YSc7N5 (space group I41md) by ML-r2SCAN (remark: probably metallic, and in good metals electrons carry most of the heat) => κ_ph,min 1.61 W/(m K)
Sr3CdSnO6 (space group R-3c) by ML-r²SCAN+U => κ_ph,min 1.09 W/(m K)
CaLaCo2Al4 (space group P21/m) by ML-r2SCAN (remark: probably metallic, and in good metals electrons carry most of the heat) => κ_ph,min 0.92 W/(m K)
NaCrP2S6 (space group P21/c) by ML-r2SCAN => κ_ph,min 0.612 W/(m K)
Dy4HfZr4N7 (space group P-1) by ML-r2SCAN (remark: probably metallic, and in good metals electrons carry most of the heat) => κ_ph,min 1.20 W/(m K)
ScAuGa (space group P-6m2) by ML-r2SCAN (remark: probably metallic, and in good metals electrons carry most of the heat) => κ_ph,min 0.746 W/(m K)
Ag3AuSeS (space group I213) by ML-r2SCAN => κ_ph,min 0.411 W/(m K)
CaFe(CO3)2 (space group C2) by ML-r²SCAN+U => κ_ph,min 1.43 W/(m K)
BaCaCuSi3 (space group Fmmm) by ML-r2SCAN (remark: probably metallic, and in good metals electrons carry most of the heat) => κ_ph,min 0.89 W/(m K)
CoNi8Ir2 (space group Pmmn) by ML-r2SCAN (remark: probably metallic, and in good metals electrons carry most of the heat) => κ_ph,min 1.26 W/(m K)
V6PtPd (space group Pm-3) by ML-r2SCAN (remark: probably metallic, and in good metals electrons carry most of the heat) => κ_ph,min 1.23 W/(m K)
ScFe3In2 (space group P-3m1) by ML-r2SCAN (remark: probably metallic, and in good metals electrons carry most of the heat) => κ_ph,min 0.773 W/(m K)
Ge4ZrB2 (space group Cmcm) by ML-r2SCAN (remark: probably metallic, and in good metals electrons carry most of the heat) => κ_ph,min 1.23 W/(m K)
Cu2GeP2 (space group I-42d) by ML-r2SCAN => κ_ph,min 1.01 W/(m K)
Ir2Au3Sn2 (space group C2/m) by ML-r2SCAN (remark: probably metallic, and in good metals electrons carry most of the heat) => κ_ph,min 0.508 W/(m K)
SrSn2 (space group R-3m) by ML-r2SCAN (remark: probably metallic, and in good metals electrons carry most of the heat) => κ_ph,min 0.429 W/(m K)